Provenance: each value below was estimated by a machine-learned model emulating the named method, and none was calculated or measured. Some random noise has been added.

For a complex of silicon-site iron and silicon-site iron in zinc-blende Si0.5Ge0.5 (#216, ordered arrangement of the alloy atoms), ML-predicted HSE gives the E_bind (neutral defects, positive = bound) as about 0.5 eV.
If you need the pair binding energy (neutral defects, > 0 is attractive) for the vanadium interstitial next to Be incorporated on the Si sublattice in zinc-blende Si0.5Ge0.5 (alloy in an ordered configuration), ML-predicted HSE gives about 2.2 eV.
The ML-predicted HSE value of the binding energy (positive if they attract) (between neutral defects) for the Ag–As complex (Ag_Ge–As_Ge) in zinc blende SiGe (alloy in an ordered configuration) is about 1.3 eV.
The ML-predicted HSE attachment energy (one extra neutral interstitial joining a neutral cluster, positive if bound) for the defect in α-Ge made by adding the Mn_i defect to a single Se4V defect is 1.5 eV.
Question: For a complex of one vacancy and one As and three Bi on adjoining lattice sites in diamond-cubic Ge (Fd-3m) (remark: all defects neutral), what is the total binding energy in ML-predicted HSE? Answer: 6.35 eV.
